# Output of a DFT surrogate for known or invented materials (not first-principles results)

Q: What does ML-DFT-r2SCAN give for the Ag–Bi antisite pair in AgBiCr4O14 (silver bismuth chromium oxide) (#79) (charge: 0)?
A: The E_f (close antisite pair) is 0.12 eV.

Task: estimate the ML-r2SCAN with HSE06 band edges result for Mg incorporated on the Ga sublattice in InGaP2 (indium gallium phosphide) (#122) (remark: further charges may be stable).
Answer: (0/-) charge transition level above the VBM 0.03 eV

Q: What does ML-r2SCAN+U and HSE06 give for Na2Zn3Co3O10 (sodium zinc cobalt oxide) (#1)?
A: The high-frequency relative permittivity is 5.19.

Task: estimate the ML-r2SCAN, quasi-harmonic to first order result for Ca2TiO4 (calcium titanium oxide) (#14).
Answer: direction-averaged linear expansion coefficient α_L(300 K) computed with the r2SCAN functional 10.7 ppm/°C

Task: estimate the ML-HSE06 + SOC result for the CdSe0.6875S0.3125/GaP interface on a (001) AlSb substrate (remark: this method failed a lab check).
Answer: conduction band step from CdS0.3125Se0.6875 to GaP 0.05 eV

Task: estimate the ML-DFT-r2SCAN result for the (221) surface plane of CaPd3B (calcium palladium boride) (#221).
Answer: γ_surf 1.17 J m-2

Q: What does ML-DFT-HSE06 give for a neutral vacancy on the O sublattice in CaTi(AlO3)2 (#148) (O-rich)?
A: The E_f is 6.40 eV.

Q: What does ML-r2SCAN+rVV10 give for a film of Tl (0001) on MoB (110) (remark: this method failed a lab check)?
A: The work of interfacial separation per unit area is 1.54 J m-2.